{"compound": "Ce2O", "space_group": "P-31m", "method": "ML-DFT-r2SCAN", "room-temperature resistivity [micro-ohm cm]": 82}
{"compound": "Hf8C3N2", "space_group": "P3", "method": "ML-DFT-r2SCAN", "room-temperature resistivity [micro-ohm cm]": 57}